Calculated results with some random noise added

## baddeleyite-type HfO₂, defect pair of a lutetium-on-hafnium substitution and an yttrium-on-hafnium substitution
approximate HSE results
Eb for neutral pair from neutral constituents (positive means attraction): 1.24 eV

## gallium nitride (GaN), defect pair of a lithium-on-gallium substitution and a lithium-on-gallium substitution
approximate HSE results
remark: Li_Ga–Li_Ga(-4) may not be converged
Eb for EF at the CBM (positive means attraction): -2.05 eV